Surrogate-model predictions

## 2H-MoS₂ in P6₃/mmc, no. 194, Si_Mo-V_Mo complex
estimated DFT-HSE06 results
binding energy (positive if they attract) (Si_Mo(0) + v_Mo(0) → Si_Mo–v_Mo(0)): 1.18 eV

## 4H-CSi in P6₃mc, no. 186, As_C-Crᵢ complex
ML-predicted DFT-HSE06 results
binding energy (positive if they attract) (between neutral defects): 0.88 eV

## wurtzite GaN in P63mc, Mo on Ga's site next to P on Ga's site
surrogate DFT-HSE06 results
binding energy (positive if they attract) (Mo_Ga(+1) + P_Ga(+2) → Mo_Ga–P_Ga(+3)): -0.63 eV

## cubic diamond (C), Zn_C-Cuᵢ complex
estimated DFT-HSE06 results
binding energy (positive if they attract) (Zn_C(-2) + Cu_i(+1) → Zn_C–Cu_i(-1)): 3.63 eV

## alpha-Al2O3 in R-3c, interstitial Cu next to interstitial K
ML-estimated DFT-HSE06 results
binding energy (positive if they attract) (Cu_i(+2) + K_i(+1) → Cu_i–K_i(+3)): -0.58 eV

## Si-I, Pt_Si-Coᵢ complex
ML-estimated DFT-HSE06 results
binding energy (positive if they attract) (Fermi level at the conduction band's bottom): 1.22 eV

## HfO2 in Pca21, Ta on Hf's site next to interstitial Be
ML-predicted DFT-HSE06 results
binding energy (positive if they attract) (Ta_Hf(0) + Be_i(0) → Ta_Hf–Be_i(0)): 0.54 eV

## beta-Ga2O3 in C2/m, Y on Ga's site next to interstitial O
ML-predicted DFT-HSE06 results
binding energy (positive if they attract) (between neutral defects): 0.42 eV

## HfZrO4 in Pc, Ca on Hf's site next to Si on Hf's site, an ordered alloy
surrogate DFT-HSE06 results
binding energy (positive if they attract) (between neutral defects): 1.33 eV

## alpha-quartz GeO₂, In_Ge-V_O complex
ML-DFT-HSE06 results
binding energy (positive if they attract) (between neutral defects): 2.5 eV

## zinc blende BN, Mo_B-Sn_B complex
ML-estimated DFT-HSE06 results
binding energy (positive if they attract) (Mo_B(-1) + Sn_B(0) → Mo_B–Sn_B(-1)): 1.61 eV

## α-quartz O₂Si, As_Si-Liᵢ complex
ML-estimated DFT-HSE06 results
binding energy (positive if they attract) (As_Si(0) + Li_i(+1) → As_Si–Li_i(+1)): 0.31 eV

## anatase TiO2 in I41/amd, Ca on Ti's site next to N on O's site
surrogate DFT-HSE06 results
binding energy (positive if they attract) (Ca_Ti(-2) + N_O(+5) → Ca_Ti–N_O(+3)): 1.26 eV

## zinc blende AsB, In_B-V_As complex
ML-DFT-HSE06 results
binding energy (positive if they attract) (In_B(0) + v_As(0) → In_B–v_As(0)): 2.29 eV